Neural-network predictions for real and hypothetical materials (not simulated directly).

ML-r2SCAN+rVV10 run on C3H16N2O8P2 in C2/c finished: effective mass of holes = 18.9 m_0
ML-r2SCAN+rVV10 run on SrPr3Cl9F8 in P1 finished: effective mass of holes = 5.1 m_0
ML-r2SCAN meta-GGA run on PbSc2Te3Se in Pnma finished: effective mass of holes = 0.48 m_0
ML-r2SCAN+rVV10 run on Li2Pb5Cl12 in Cm finished: effective mass of holes = 2.41 m_0
ML-r2SCAN+rVV10 run on CuAg3MoWSe6 in Pmm2 finished: effective mass of holes = 0.85 m_0
ML-r2SCAN meta-GGA run on CsInClF5 in P42/mnm finished: effective mass of holes = 16.5 m_0
ML-r2SCAN+rVV10 run on Pb2CdS3 in P63/mmc finished: effective mass of holes = 0.40 m_0
ML-r2SCAN meta-GGA run on ordered CaMg0.25Zn0.75C2N4 in P-3m1 finished: effective mass of holes = 2.39 m_0
ML-r2SCAN+U+rVV10 run on Fr2WCl6 in Fm-3m finished: effective mass of holes = 7.5 m_0
ML-r2SCAN+U run on Rb2Cu9CdV6O26 in Pm finished: effective mass of holes = 9.5 m_0
ML-r2SCAN, without spin-orbit coupling, averaged at 300 K, over all directions run on RbCu2PSe4 in P3121 finished: average effective mass of holes = 1.25 m_0
ML-r2SCAN meta-GGA run on Rb3ScNb2O8 in P-3m1 finished: effective mass of holes = 4.2 m_0
ML-r2SCAN+rVV10 run on C6H18N2O6P2 in P2_1/c finished: effective mass of holes = 12.3 m_0
ML-r2SCAN+rVV10 run on K4SiSnSe4S2 in C2 finished: effective mass of holes = 2.49 m_0
ML-r2SCAN+U run on Ca4CoWO8 in Cmmm finished: effective mass of holes = 5.9 m_0
ML-r2SCAN+rVV10 run on Tl2CeBr2Cl4 in C2/m finished: effective mass of holes = 2.07 m_0